Estimates for ideal, clean interfaces

Formula	Method	Remark	Result
face-centered cubic Au(100)/cubic ZrRh3(100)	estimated r2SCAN+rVV10	-	separation work 3.79 J/m²
Mo(110) on rhenium trioxide-type ReO3(110)	estimated r2SCAN+rVV10	this method has passed no lab check, and failed one on pairs that react	ideal work of separation (W_sep) 2.47 J/m²